Neural-network predictions.

formula	symmetry	functional	states at Fermi level [per eV per atom]
ZrTeS	P-3m1	ML-r2SCAN+rVV10	0.117
Ta<sub>9</sub>O<sub>14</sub>	P4mm	ML-r²SCAN	0.160
Li<sub>5</sub>N<sub>4</sub>	Immm	ML-r²SCAN	0.203
MnCo<sub>2</sub>SnC	R-3	ML-r²SCAN	0.394
Sr<sub>2</sub>Cu<sub>8</sub>AgAu<sub>13</sub>	Cmmm	ML-r²SCAN	0.283
orthorhombic Sr₂MnInTe₅	Cmc2₁, #36	ML-r2SCAN+rVV10	0.211
AlZnFe<sub>7</sub>Ir	C2/c	ML-GGA-PBEsol	0.84
Mg<sub>2</sub>Nb<sub>5</sub>Al<sub>2</sub>B<sub>2</sub>Mo<sub>5</sub>Os<sub>2</sub>	Cmmm	ML-r²SCAN	0.511